Surrogate-model predictions

Calculations on the Li–vacancy complex (Li_i–Vac_C) in 4H-silicon carbide with estimated hybrid DFT (HSE06) yield a binding energy (Vac_C⁰ + Li_i⁺ -> (Vac_C–Li_i)⁺, > 0 is attractive) of 1.48 eV.
Calculations on interstitial Cu next to interstitial Li in monoclinic HfO2 (P21/c) with ML-estimated hybrid DFT (HSE06) yield a binding energy (Cu_i²⁺ + Li_i⁺ -> (Cu_i–Li_i)³⁺, > 0 is attractive) of -0.28 eV.
With estimated hybrid DFT (HSE06), we obtain for the O–Cu complex (O_i–Cu_i) in alpha-aluminum oxide a binding energy (Cu_i²⁺ + O_i⁰ -> (Cu_i–O_i)²⁺, > 0 is attractive) of 0.39 eV.
Calculations on the vanadium interstitial neighboring substitutional Ta on the Ga site in α-gallium nitride with ML-hybrid DFT (HSE06) yield a binding energy (Ta_Ga²⁺ + vanadium_i²⁺ -> (Ta_Ga–vanadium_i)⁴⁺, > 0 is attractive) of -1.45 eV.